Machine-learned estimates follow: all values approximate what the named method would give, and none is a calculation or measurement. Some random noise has been added.

The segregation energy (best interface site versus semiconductor bulk, negative values favour pile-up) for substitutional phosphorus on the Si site at the boundary between silicon(100) and a film of Hf$_5$Ga$_3$ (remark: an idealized interface), according to ML-r2SCAN, is -1.61 eV.
Density functional theory with ML-HSE06 puts the pair binding energy for neutral pair from neutral constituents (positive if bound) for a $\mathrm{Pt_{Si}}$-$\mathrm{Ag_{Ge}}$ pair in zinc-blende SiGe (an ordered alloy) at about 0.8 eV.
ML-HSE06 neutral-pair binding energy for a defect pair in ML molybdenum disulfide with an adsorbed iron atom next to gallium substituting for Mo: 3.4 eV.
Entry for a layer of iridium(001) on a substrate of diniobium carbide (01$\bar{1}$1) with 6.8 atoms/nm² of oxygen sandwiched between them (remark: this method has passed no lab check, and failed one on pairs that react): ML-r2SCAN+rVV10 work of separation (relaxed separated slabs minus the joined interface, per unit area, with the impurity on its preferred side) = 1.2 J/m2.
The ML-HSE06 prediction for the binding energy (positive if they attract) (between neutral defects) of the complex formed by the cobalt interstitial and the hydrogen interstitial in rutile germania is 0.3 eV.
Note on lanthanum-site aluminum paired with a cobalt interstitial defect in hexagonal lanthanum sesquioxide (P-3m1, no. 164): association energy (positive means attraction) for neutral defects with ML-HSE06 is about 1.8 eV.
ML-r2SCAN puts the segregation energy for silicon on the Ge sublattice at the interface of Er$_5$Si$_3$ (Mn5Si3 type) on germanium(100) (remark: an idealized interface) at -0.3 eV.
With exchange and correlation described by ML-r2SCAN, the relaxed work of separation (impurity left on the energetically preferred surface) for the strontium(111)/TaN-terminated ditantalum nitride ($\bar{1}$2$\bar{1}$1) junction incorporating 13.7 atoms of magnesium per square nanometre (remark: not checked against measurements) is 1.2 J/m2.
Within the ML-r2SCAN approximation, the relaxed film-substrate work of separation for rhenium(0001) deposited over chlorine at a coverage of 0.19 ML on vanadium monoboride (111) (remark: not checked against measurements) takes the value about 2.1 J/m2.
Estimated segregation energy (negative when the best interface site is more stable than a site inside the semiconductor) for scandium monosilicide on silicon(111) with an interstitial carbon atom at the interface (remark: an idealized interface) (ML-r2SCAN): about -2.8 eV.
We consider tellurium substituting for Si at the SiGe(100) face beneath a layer of amorphous Nb$_{0.9}$Ti$_{0.1}$O$_{2.45}$ (remark: an idealized interface; a learned potential made the glass), for which the ML-r2SCAN best-site segregation energy (interface minus semiconductor interior) is -2.1 eV.
